Task: estimate the ML-r2SCAN+rVV10 result for Ni(111) on V-ended VB2(0001) (aluminium diboride structure) (remark: this method failed a lab check).
Answer: interfacial work of separation 5.49 J/m^2